Machine-learning estimates, not calculations

- cubic YbIn(111)/cubic LuRh$_{2}$(111): ML-r2SCAN+rVV10 work per unit area to separate the interface into two free surfaces 3.39 J m⁻²
- rhombohedral RbDyS$_{2}$(0001)/tetragonal Ga$_{2}$Te$_{5}$(100): ML-r2SCAN+rVV10 work per unit area to separate the interface into two free surfaces 0.33 J m⁻²
- Pm-3m YZn(110) on Ibam V6Si5(110): ML-r2SCAN+rVV10 work per unit area to separate the interface into two free surfaces 3.02 J m⁻²
- Ti(0001) on ZrO$_{2}$(001) (tetragonal zirconia structure): ML-r2SCAN+rVV10 (remark: this method failed a lab check: a work of adhesion's change between two substrates) reversible work per unit area to separate the interface into two free surfaces 3.42 J m⁻²